# Approximate values from a learned model for possibly hypothetical materials (not calculations)

Sr₂Mg₇Zn₃In₈ in Pm / ML-r2SCAN / Drude plasma energy ħΩ_p: 4.24 eV